None of the values below was calculated or measured; each is a machine-learned estimate of what the named method would yield. Some random noise has been added.

Applied to Cd substituting for Si with an extra B atom between lattice sites as its nearest neighbour in SiGe, estimated HSE06 gives the pair binding energy (energy of the isolated neutral defects minus that of the neutral pair) as 1.29 eV.
Within the estimated r2SCAN approximation, the relaxed interfacial work of separation for an overlayer of W(110) on CrB-type NbB(010) with S at a coverage of 0.83 ML at the buried interface (remark: not checked against measurements) takes the value 2.2 J/m².
As for the 1NN complex of the Sb_O substitutional defect with the Ru interstitial in wurtzite BeO, the binding energy (cost of moving the two defects far apart, all species neutral) with estimated HSE06 comes out at about 3.92 eV.
With estimated r2SCAN, the relaxed adhesion energy (work per area to split the interface, minimized over which surface keeps the impurity) for Ni(111) on LaOBr(001) (matlockite structure) with Cl impurities at 5.8e14 cm⁻² trapped beneath the film (remark: not checked against measurements) is 0.12 J/m².
Estimated r2SCAN relaxed separation work (lower of the values for leaving the impurity on the film or on the substrate) for Ru(0001)/C-ended ζ-Fe2N-type W2C(110) with 13.4 atoms of B per square nanometre between film and substrate (remark: not checked against measurements): 3.0 J/m2.
Property: interfacial segregation energy (energy at the preferred interface site, taking the semiconductor interior as zero); system: an interstitial N atom at the interface between ZrAg and Si(001) (remark: an idealized interface); estimated r2SCAN value: -2.73 eV.
Evaluating the interface segregation energy (referenced to the dopant inside the semiconductor, negative if the best interface site attracts it) for the C-on-Si substitution in the interfacial region of Ta/Si(001) (remark: an idealized interface) with estimated r2SCAN gives -1.40 eV.
Question: For an interstitial Mn atom and the Ge-on-C substitution side by side in diamond, what is the complex binding energy (sum of the two neutral formation energies minus that of the neutral pair) in estimated HSE06? Answer: 0.75 eV.
Next is the Ti interstitial directly beside an extra Na atom between lattice sites in silicon, where estimated HSE06 puts the pairing energy (isolated neutral defects minus neutral pair, positive if bound) at 1.1 eV.
For a complex of a single Zr vacancy and a single Re atom replacing Si at nearest-neighbour separation in ZrSiO4, the estimated HSE06 binding energy (energy released when two neutral defects form a neutral pair) is 5.6 eV.
In this work, the binding energy for Ni at an interstitial site captured by the In monovacancy in In0.5Ga0.5As, with In and Ga in alternate (001) planes (the real alloy is mostly random) (remark: all defects neutral) at the estimated HSE06 level is about 2.8 eV.
At the estimated HSE06 level, the pairwise binding energy for a defect pair in cubic BN with a single As atom replacing N next to the Cr_i defect (remark: all defects neutral) is about 0.8 eV.
Checked the estimated r2SCAN segregation energy for a single N interstitial at the SiGe(001) face beneath a layer of Pt2Si (remark: an idealized interface) and got -0.6 eV.
The pair binding energy that estimated HSE06 assigns to the first-neighbour pair formed by a single S interstitial and substitutional Mn on the Si site in orthorhombic Si2N2O (remark: all defects neutral) is 2.5 eV.
Modelling Ca(001)/WC-ended W2C(110) (ζ-Fe2N structure) with 8.4 S atoms per square nanometre between film and substrate (remark: this method has passed no lab check, and failed one on pairs that react) with estimated r2SCAN+rVV10, one finds that the film-substrate work of separation (including relaxation, with the impurity remaining on the surface where it is more stable) is 1.6 J/m².
Density functional theory with estimated HSE06 puts the neutral complex binding energy for the Al_i defect as a nearest neighbour of the Bi-on-As substitution in zinc-blende GaAs at about 0.1 eV.
Checked the estimated HSE06 interstitial trapping energy for the complex formed when interstitial vanadium joins a vacancy whose nearest neighbours include four N in germanium (remark: all defects neutral) and got 2.1 eV.
The short answer is that the estimated r2SCAN work of adhesion (energy per area to part the interface into relaxed surfaces, leaving the impurity where the energy is lower) for the Ta(110)/β-YF3-type YF3(111) stack with H at a dose of 1.2e15 cm^-2 between the layers (remark: not checked against measurements) is 0.1 J/m².
